Machine-learning estimates, not calculations

{"formula": "MoC(10-10)/CeO2(111)", "xc": "surrogate r2SCAN+rVV10", "remark": "this method failed a lab check: work of separation", "work of separation [J/m2]": 1.48}
{"formula": "Fe(110) on top of VC(001)", "xc": "surrogate r2SCAN+rVV10", "remark": "this method has passed no lab check, and failed one on pairs that react", "work of separation [J/m2]": 3.73}